Machine-learning estimates, not calculations

With estimated HSE, we obtain for the fluorine interstitial neighboring a niobium substitutional on hafnium (F_i–Nb_Hf) in m-hafnium oxide an Eb (energy released on pairing) for neutral pair from neutral constituents of 2.83 eV.
Calculations on a molybdenum substitutional on gallium neighboring a magnesium substitutional on gallium (MoGa–MgGa) in GaN (gallium nitride) with estimated HSE yield an Eb (energy released on pairing) for neutral pair from neutral constituents of 2.93 eV.
Calculations on a rhenium substitutional on indium neighboring a magnesium substitutional on indium (ReIn–MgIn) in InP (indium phosphide) with estimated HSE yield an Eb (energy released on pairing) for (Mg_In-Re_In)^- formed from Mg_In^- + Re_In^0 of 0.04 eV.
Calculations on a selenium substitutional on sulfur neighboring a molybdenum substitutional on tungsten (SeS–MoW) in 2H-tungsten disulfide with ML-predicted HSE yield an Eb (energy released on pairing) for Fermi energy at the conduction band edge of -0.1 eV.
With estimated HSE, we obtain for a strontium substitutional on lanthanum neighboring a lithium substitutional on lanthanum (SrLa–LiLa) in hexagonal lanthanum oxide an Eb (energy released on pairing) for (Li_La-Sr_La)^- formed from Li_La^0 + Sr_La^- of 0.44 eV.
With surrogate HSE, we obtain for interstitial K next to interstitial O in zinc-blende AlAs (F-43m) an Eb (energy released on pairing) for neutral pair from neutral constituents of 0.3 eV.
With surrogate HSE, we obtain for the potassium interstitial neighboring a silver substitutional on zinc (K_i–Ag_Zn) in ZnO (zinc oxide) an Eb (energy released on pairing) for Fermi energy at mid-gap of 0.82 eV.
Calculations on Ca on Si's site next to Ti on Si's site in Si2N2O (Cmc21) with estimated HSE yield an Eb (energy released on pairing) for (Ca_Si-Ti_Si)^+ formed from Ca_Si^+ + Ti_Si^0 of 0.63 eV.
Calculations on the fluorine interstitial neighboring a substitutional palladium dopant (F_i–Pd_Si) in Si (silicon) with ML-estimated HSE yield an Eb (energy released on pairing) for (Pd_Si-F_i)^0 formed from Pd_Si^- + F_i^+ of 1.05 eV.
With ML-HSE, we obtain for the beryllium interstitial neighboring a silicon substitutional on tin (Be_i–Si_Sn) in rutile tin dioxide an Eb (energy released on pairing) for Fermi energy at the conduction band edge of 0.7 eV.
Calculations on Ga on Ce's site next to interstitial Cu in ceria (CeO2) (Fm-3m) with ML-estimated HSE yield an Eb (energy released on pairing) for (Ga_Ce-Cu_i)^2- formed from Ga_Ce^- + Cu_i^- of 1.24 eV.
Calculations on Ba on Si's site next to C on Si's site in beta-Si3N4 (P63/m) with estimated HSE yield an Eb (energy released on pairing) for (Ba_Si-C_Si)^2- formed from Ba_Si^2- + C_Si^0 of 1.65 eV.
With ML-predicted HSE, we obtain for the iron interstitial neighboring an oxygen-on-yttrium antisite defect (Fe_i–O_Y) in cubic yttrium oxide an Eb (energy released on pairing) for (O_Y-Fe_i)^- formed from O_Y^- + Fe_i^0 of 2.61 eV.
With ML-predicted HSE, we obtain for a phosphorus substitutional on oxygen neighboring a calcium substitutional on zirconium (PO–CaZr) in monoclinic HfZrO4 (HZO) (Pc, No. 7) (ordered alloy structure) an Eb (energy released on pairing) for (Ca_Zr-P_O)^- formed from Ca_Zr^2- + P_O^+ of 0.69 eV.
With ML-predicted HSE, we obtain for the iron interstitial neighboring a platinum substitutional on carbon (Fe_i–Pt_C) in 4H-silicon carbide (P63mc, No. 186) an Eb (energy released on pairing) for (Pt_C-Fe_i)^- formed from Pt_C^- + Fe_i^0 of 1.29 eV.
Calculations on the cobalt interstitial neighboring an indium substitutional on zinc (Co_i–In_Zn) in ZnSe (zinc selenide) with ML-estimated HSE yield an Eb (energy released on pairing) for neutral pair from neutral constituents of 0.19 eV.
Calculations on a manganese substitutional on gallium neighboring a copper substitutional on gallium (MnGa–CuGa) in GaAs (gallium arsenide) with ML-predicted HSE yield an Eb (energy released on pairing) for (Cu_Ga-Mn_Ga)^0 formed from Cu_Ga^0 + Mn_Ga^0 of 0.32 eV.
With ML-predicted HSE, we obtain for Te on C's site next to vanadium (V, which isn't a vacancy) on C's site in C (Fd-3m) an Eb (energy released on pairing) for (Te_C-vanadium_C)^2+ formed from Te_C^2+ + vanadium_C^0 of 1.1 eV.
With estimated HSE, we obtain for the sodium interstitial neighboring a bromine substitutional on fluorine (Na_i–Br_F) in fluorite calcium fluoride an Eb (energy released on pairing) for Fermi energy at the conduction band edge of 0.64 eV.
Calculations on a gallium vacancy neighboring an iron substitutional on gallium (VGa–FeGa) in monoclinic InGaZnO4 (IGZO) (P2/m, No. 10) (ordered alloy structure) with ML-HSE yield an Eb (energy released on pairing) for (Fe_Ga-V_Ga)^3- formed from Fe_Ga^0 + V_Ga^3- of 0.11 eV.
Calculations on the beryllium interstitial neighboring a calcium substitutional on indium (Be_i–Ca_In) in cubic indium oxide with ML-predicted HSE yield an Eb (energy released on pairing) for neutral pair from neutral constituents of 3.24 eV.
Calculations on the nitrogen interstitial neighboring the chromium interstitial (N_i–Cr_i) in alpha-quartz silica (P3221, No. 154) with ML-predicted HSE yield an Eb (energy released on pairing) for (Cr_i-N_i)^+ formed from Cr_i^+ + N_i^0 of 2.81 eV.
With surrogate HSE, we obtain for a nitrogen substitutional on oxygen neighboring a lanthanum substitutional on magnesium (NO–LaMg) in MgO (magnesium oxide) an Eb (energy released on pairing) for (La_Mg-N_O)^2+ formed from La_Mg^+ + N_O^+ of -0.33 eV.
Calculations on a sulfur substitutional on oxygen neighboring a fluorine substitutional on oxygen (SO–FO) in tetragonal strontium titanate (I4/mcm, No. 140) with ML-HSE yield an Eb (energy released on pairing) for (F_O-S_O)^5+ formed from F_O^+ + S_O^4+ of -0.05 eV.
With ML-predicted HSE, we obtain for Mo on Ga's site next to Sc on Ga's site in β-Ga2O3 (C2/m) an Eb (energy released on pairing) for neutral pair from neutral constituents of 0.05 eV.
With surrogate HSE, we obtain for an yttrium substitutional on titanium neighboring an aluminum substitutional on titanium (YTi–AlTi) in anatase (titanium dioxide) an Eb (energy released on pairing) for (Al_Ti-Y_Ti)^2- formed from Al_Ti^- + Y_Ti^- of -0.01 eV.
With ML-HSE, we obtain for a rhenium substitutional on cadmium neighboring a germanium substitutional on cadmium (ReCd–GeCd) in CdTe (cadmium telluride) an Eb (energy released on pairing) for Fermi energy at the valence band edge of -0.42 eV.
Calculations on a Te vacancy adjacent to B replacing Zn in zinc-blende ZnTe with surrogate HSE yield an Eb (energy released on pairing) for neutral pair from neutral constituents of 0.18 eV.
Calculations on a substitutional tellurium dopant neighboring a substitutional oxygen dopant (TeGe–OGe) in Ge (germanium) with estimated HSE yield an Eb (energy released on pairing) for (O_Ge-Te_Ge)^0 formed from O_Ge^2- + Te_Ge^2+ of 2.25 eV.
Calculations on a carbon substitutional on oxygen neighboring an aluminum substitutional on hafnium (CO–AlHf) in tetragonal HfSiO4 (hafnium silicate) (I41/amd, No. 141) with surrogate HSE yield an Eb (energy released on pairing) for neutral pair from neutral constituents of 3.46 eV.
With ML-HSE, we obtain for the potassium interstitial neighboring a lanthanum substitutional on tungsten (K_i–La_W) in 2H-tungsten diselenide an Eb (energy released on pairing) for neutral pair from neutral constituents of 1.63 eV.
Calculations on an yttrium substitutional on beryllium neighboring a silicon substitutional on oxygen (YBe–SiO) in wurtzite beryllium oxide (P63mc, No. 186) with surrogate HSE yield an Eb (energy released on pairing) for (Si_O-Y_Be)^7+ formed from Si_O^6+ + Y_Be^+ of -1.71 eV.